Values estimated by a neural network for possibly hypothetical materials (not simulated directly):

ML-r2SCAN+rVV10 with HSE06 band edges run on HgCd2Se3 in Cc, In on Cd's site (remark: further charges may be stable) finished: ε(0/+1) − Ev = 0.93 eV
ML-r2SCAN with HSE06 band edges run on Ag2InYO4 in P-3m1, no. 164, Ag on the In site (remark: further charges may be stable) finished: ε(0/+1) − Ev = 0.48 eV
ML-r2SCAN with HSE06 band edges run on GaN in P63mc, no. 186, Ti dopant on a Ga site (remark: further charges may be stable) finished: ε(0/+1) − Ev = 2.97 eV
ML-DD-RSH-CAM run on Ba2HfTiO6 in P4mm, no. 99, Cr dopant on a Ti site (remark: further charges may be stable) finished: ε(0/+1) − Ev = 1.05 eV
ML-DD-RSH-CAM run on FeVO4 in P-1, no. 2, Mn dopant on a Fe site (remark: further charges may be stable) finished: ε(0/+1) − Ev = 1.62 eV
ML-r2SCAN+rVV10 with HSE06 band edges run on Sr3AlSb3 in Cmce, no. 64, Si dopant on an Al site (remark: further charges may be stable) finished: ε(0/+1) − Ev = 0.92 eV
ML-HSE06 hybrid DFT run on HfMo2O8 in P-31c, no. 163, F dopant on an O site (remark: further charges may be stable) finished: ε(0/+1) − Ev = 3.78 eV
ML-HSE06 hybrid DFT run on Mg3HgSe4 in Pmn21, no. 31, Se on the Hg site (remark: further charges may be stable) finished: ε(0/+1) − Ev = 0.69 eV
ML-r2SCAN with HSE06 band edges run on PrBO3 in Pnma, Zr on Pr's site (remark: further charges may be stable; 4f levels left out) finished: ε(0/+1) − Ev = 4.87 eV
ML-r2SCAN with HSE06 band edges run on MgGa2SiN4 in I-42m, no. 121, Al dopant on a Si site (remark: further charges may be stable) finished: ε(0/+1) − Ev = 0.30 eV
ML-r2SCAN with HSE06 band edges run on Ba6SnNb4O18 in R-3m, no. 166, F dopant on an O site (remark: further charges may be stable) finished: ε(0/+1) − Ev = 4.05 eV
ML-HSE06 hybrid DFT run on Cu2CoGaO4 in P-3m1, no. 164, Si dopant on a Ga site (remark: further charges may be stable) finished: ε(0/+1) − Ev = 2.24 eV
ML-HSE06 hybrid DFT run on MgZnS2 in R-3m, no. 166, S self-interstitial (remark: further charges may be stable) finished: ε(0/+1) − Ev = 0.58 eV
ML-HSE06 hybrid DFT run on SrCuTeF in P4/nmm, interstitial F (remark: further charges may be stable) finished: ε(0/+1) − Ev = 0.08 eV
ML-r2SCAN with HSE06 band edges run on Y3Cu3Sb4 in I-43d, Mg on Cu's site (remark: further charges may be stable) finished: ε(0/+1) − Ev = 0.60 eV
ML-r2SCAN with HSE06 band edges run on GeBrF in Pna21, no. 33, F self-interstitial (remark: further charges may be stable) finished: ε(0/+1) − Ev = 1.00 eV
ML-r2SCAN with HSE06 band edges run on NiTiO3 in Pna21, Cl on O's site (remark: further charges may be stable) finished: ε(0/+1) − Ev = 3.39 eV
ML-r2SCAN+rVV10 with HSE06 band edges run on Ca6HfS8 in Fm-3m, no. 225, S on the Ca site (remark: further charges may be stable) finished: ε(0/+1) − Ev = 0.91 eV
ML-r2SCAN with HSE06 band edges run on Rb2Cr2UO10 in P-1, interstitial U (remark: further charges may be stable) finished: ε(0/+1) − Ev = 3.35 eV
ML-r2SCAN with HSE06 band edges run on Be2Ga3Cu3Ge4S12 in Cc, Ga on Be's site (remark: further charges may be stable) finished: ε(0/+1) − Ev = 1.78 eV
ML-r2SCAN with HSE06 band edges run on CaTe in Fm-3m, no. 225, I dopant on a Te site (remark: further charges may be stable) finished: ε(0/+1) − Ev = 2.27 eV
ML-HSE06 hybrid DFT run on Ga2O3 in Cc, no. 9, Ga on the O site (remark: further charges may be stable) finished: ε(0/+1) − Ev = 3.59 eV
ML-DD-RSH-CAM run on C18H32CdN6O8 in C2, no. 5, Cl dopant on an O site (remark: further charges may be stable) finished: ε(0/+1) − Ev = 4.86 eV
ML-HSE06 hybrid DFT run on MgAl4SiP6 in C222, P on Mg's site (remark: further charges may be stable) finished: ε(0/+1) − Ev = 1.68 eV